ML-r2SCAN gives CoGa4 (space group P4/nmm) a mean linear CTE at 300 K of 14.9 ppm/K. ML-r2SCAN gives Cs8Zn3BeTi4O16 (space group P1) a modulus of rigidity (G) of 17.0 GPa. ML-BEEF-vdW, on RPBE's structures predicts that the (10-1) facet of thallium copper hafnium sulfide (TlCuHfS3) (space group P21/m) has a ΔE_ads of C* (DFT, BEEF-vdW) of 4.60 eV. ML-r²SCAN+rVV10 gives yttrium bromide (YBr3) (space group P63/m) a hole mass of 1.69 m_0. ML-r²SCAN+rVV10 predicts that AcMg4SbI7Cl (space group Pmna) has an electron effective mass m* of 0.50 m_0. ML-r²SCAN+rVV10 gives Ga(010) on NiGe(210) (remark: this method failed a lab check) a reversible work per unit area to separate the interface into two free surfaces of 2.05 J/m2. ML-r2SCAN predicts that the (100) facet of copper iron sulfide (CuFe2S4) (space group C2/m) has an E_vac − E_F of 5.76 eV. ML-r²SCAN+rVV10 predicts that (B2O3)0.312(SiO2)0.4(Al2O3)0.192(P2O5)0.096 glass (remark: a learned potential made the glass) has a formation energy E_f of -2.76 eV/atom. ML-HSE06 gives Ba2Cu3MgF14 (space group P-1) an estimated bandgap of 1.01 eV. ML-r2SCAN predicts that Al with Re in solid solution (700 K) has a ΔG_seg (bulk → GB) of -0.29 eV. ML-r2SCAN predicts that strontium nickel oxide (SrNiO3) (space group R-3) has a static dielectric constant ε_0 of 16.7. ML-r2SCAN predicts that MgPd12Cd3 intermetallic (space group Im-3m) has a formation enthalpy of -0.32 eV/atom.